Surrogate-model predictions for known or invented materials

| Formula | Symmetry | System | Method | Lattice thermal conductivity κ$_{pure}$ of isotopically pure material [W/m-K] |
|---|---|---|---|---|
| VLiCaO$_4$ | Pnma, No. 62 | T = 300 K | ML-DFT-r2SCAN | 2.7 |